Estimates for ideal, clean interfaces

## ScSi (111) deposited on cubic LaAlO3 (110)
surrogate r2SCAN+rVV10 results
remark: this method failed a lab check: work of separation
work of separation (WoS): 1.53 J m⁻²

## YAg (110) deposited on Ti3O (10-11)
surrogate r2SCAN+rVV10 results
work of separation (WoS): 2.72 J m⁻²

## PdCu3 (100) deposited on AuZn (111)
surrogate r2SCAN+rVV10 results
work of separation (WoS): 2.9 J m⁻²

## Ti3SiC2 (10-12) deposited on Zn2SnO4 (001) [spinel (100)]
surrogate r2SCAN+rVV10 results
remark: this method failed a lab check: work of separation
work of separation (WoS): 2.14 J m⁻²

## TaO2 (100) deposited on Ni3Si (110)
surrogate r2SCAN+rVV10 results
work of separation (WoS): 2.01 J m⁻²

## P-43m Cu3VSe4(100) on F-43m SiC(110)
surrogate r2SCAN+rVV10 results
work of separation (WoS): 0.93 J m⁻²

## TiSi (110) deposited on K2Se3 (110)
surrogate r2SCAN+rVV10 results
remark: this method failed a lab check: work of separation
work of separation (WoS): 1.48 J m⁻²

## NiGe (001) deposited on TiSi2 (010) (Cmcm)
surrogate r2SCAN+rVV10 results
work of separation (WoS): 2.86 J m⁻²

## AlGaN2 (010) [wurtzite (10-10)] deposited on RbAlF4 (100)
surrogate r2SCAN+rVV10 results
work of separation (WoS): 0.89 J m⁻²

## hexagonal C (0001) deposited on ZrIr3 (111)
surrogate r2SCAN+rVV10 results
work of separation (WoS): 0.74 J m⁻²

## ZrMo2 (110) deposited on Nb3Te (110)
surrogate r2SCAN+rVV10 results
work of separation (WoS): 6.37 J m⁻²

## WSi2 (001) deposited on AgScO2 (0001)
surrogate r2SCAN+rVV10 results
remark: this method failed a lab check: work of separation
work of separation (WoS): 2.15 J m⁻²

## Cr3C2 (101) deposited on Pt2Si (112)
surrogate r2SCAN+rVV10 results
work of separation (WoS): 3.62 J m⁻²

## PdGa (110) deposited on CaF2 (110)
surrogate r2SCAN+rVV10 results
remark: this method failed a lab check: work of separation
work of separation (WoS): 0.62 J m⁻²

## Cmcm SrSn(010) on Cmcm Ca3VN3(001)
surrogate r2SCAN+rVV10 results
remark: this method failed a lab check: work of separation
work of separation (WoS): 0.76 J m⁻²

## TiN (100) deposited on SrCeN2 (10-14)
surrogate r2SCAN+rVV10 results
remark: this method failed a lab check: work of separation
work of separation (WoS): 1.19 J m⁻²